Surrogate-model predictions

2H-molybdenum disulfide, complex formed by Ti substituting for Mo and a Co interstitial
functional: ML-predicted hybrid DFT (HSE06)
binding energy (positive if they attract) (Ti_Mo(-1) + Co_i(+1) → Ti_Mo–Co_i(0)): 0.7 eV

monoclinic hafnium oxide (No. 14), complex formed by Br substituting for O and a Ni interstitial
functional: estimated hybrid DFT (HSE06)
binding energy (positive if they attract) (between neutral defects): 0.7 eV

cubic gallium arsenide, complex formed by C substituting for As and a Cr interstitial
functional: ML-predicted hybrid DFT (HSE06)
binding energy (positive if they attract) (Fermi level at mid-gap): 0.53 eV

2H-tungsten diselenide (No. 194), complex formed by Hf substituting for W and a Se antisite on the W site
functional: ML-hybrid DFT (HSE06)
binding energy (positive if they attract) (Fermi level at the conduction band's bottom): -0.23 eV